Machine-learning estimates, not calculations

surrogate r2SCAN+rVV10 predicts that a Ca (001) coating on HfO$_2$ (101) (tetragonal zirconia structure) (remark: this method failed a lab check: a work of adhesion's change between two substrates) has a work of interfacial separation per unit area of 1.24 J/m2.